Estimated by a model fitted to DFT

ML-predicted hybrid DFT (HSE06) gives substitutional Sr on the Si site neighboring substitutional Al on the Si site (Sr_Si–Al_Si) in sinoite (Si2N2O) (remark: shallow levels aren't counted) a (0/1−) charge transition level above the VBM of 1.39 eV.
ML-estimated hybrid DFT (HSE06) gives Ag on C's site next to interstitial H in C (space group Fd-3m) (remark: shallow levels aren't counted) a (1+/0) charge transition level above the VBM of 0.85 eV.